Estimates, from a fitted model

# ML-estimated melting point [kelvin]; ML-estimated Young's modulus [GPa]; ML-estimated Debye temperature [K]; ML-estimated isotropic shear modulus [GPa]; ML-estimated hardness [GPa]
Ca6SiAs3H3Se2: 1344 70 311 29 3.58
CeCl15Nd3Rb3: 944 30 198 11 1.09
LaK3Cl6: 939 21 195 8 0.56
CuGePt: 1051 120 247 43 3.87
LuBr3: 1227 24 136 9 0.72
cubic HfCu (Pm-3m, cubic): 1419 120 243 45 3.52
P14Os3: 1608 280 545 120 13.2
NiAu2: 1302 120 221 43 2.06
InAu2: 857 70 157 23 1.83
monoclinic HfBr4 (P2/c, monoclinic): 693 17 116 6.6 0.68
Rb2SnF6: 981 31 218 13 0.98
Gd3Cu2: 1037 45 173 17 1.82
Pnma Fe5In2: 1365 120 299 45 3.57